Formula & Space group & Functional & Remark & Result \\
\hline
MgAl$_{4}$VCoGeO$_{14}$ & No. 2 & ML-r2SCAN meta-GGA & - & formation energy -2.55 eV/atom \\
R-3m Bi2Se3(0001) on P6322 BaAl2O4(0001) & - & ML-r2SCAN+rVV10 & this method failed a lab check & ideal work of separation 0.39 J m-2 \\
Ta$_{4}$Mn$_{2}$Pt$_{9}$Rh$_{9}$ & No. 36 & ML-HSE06 hybrid DFT & - & predicted band gap E$_{g}$ 0.00 eV \\
MgMnSi$_{2}$O$_{6}$ & No. 15 & ML-r2SCAN+U+rVV10 & - & K$_{0}$ 114 GPa \\
KNaLiBiO$_{4}$ & No. 13 & ML-r2SCAN+rVV10 & - & m$_{h}$ 5.1 m_0 \\
ScRe$_{2}$/InGaP$_{2}$(001) Schottky junction & - & ML-r2SCAN meta-GGA & - & areal energy density of the interface -0.15 J m-2 \\
C14H24O2 & P21 & ML-r2SCAN+rVV10 & - & predicted band gap E$_{g}$ 5.03 eV \\
TiSe$_{2}$–1L BiOCl interface & - & ML-r2SCAN+rVV10 with HSE06 band edges & this method failed a lab check & Schottky barrier to the conduction band 0.79 eV \\